Surrogate-model predictions

Q: What does surrogate r2SCAN+rVV10 give for Pbam PbZrO3(001) on Amm2 BaTiO3(010)?
A: The interfacial work of separation is 1.3 J/m2.

Task: estimate the surrogate r2SCAN+rVV10 result for a film of fcc Pd(111) on monoclinic ScTaO4(110) (remark: this method failed a lab check: work of separation).
Answer: interfacial work of separation 1.2 J/m2

Q: What does surrogate r2SCAN+rVV10 give for a film of A-type Nd2O3(0001) on cubic Li2S(111)?
A: The interfacial work of separation is 1.4 J/m2.

Task: estimate the surrogate r2SCAN+rVV10 result for Fm-3m LaH2(111) on Fd-3m LaNi2(111).
Answer: interfacial work of separation 1.4 J/m2